Estimated by a model fitted to DFT

crystal	case	method	charge-neutral pair binding energy [eV]
β-Ga2O3	La replacing a Ga atom paired with an O_i interstitial	ML-HSE06	0.44